compound & symmetry & theory & result \\
\hline
Pd4Ni4Sn & I4/mmm & ML-r2SCAN+rVV10, from the Fermi surface & average plasma frequency 5.06 eV \\
Ta3V3Cu2 intermetallic & Pmm2 & ML-DFT-r2SCAN & unscreened plasma frequency 2.49 eV \\
SrRhCuBi2 intermetallic & I-4m2 & ML-DFT-r2SCAN & unscreened plasma frequency 4.11 eV \\
SrAu4Zn intermetallic & C2/m & ML-DFT-r2SCAN & unscreened plasma frequency 5.06 eV \\